Estimates for ideal, clean interfaces

[surrogate r2SCAN+rVV10] Sc2O2S(0001)/ZnTe(100) interface: work of separation = 0.4 J/m²
[surrogate r2SCAN+rVV10] Fm-3m Al(100) on P63/mmc Tc(0001): work of separation = 4.2 J/m²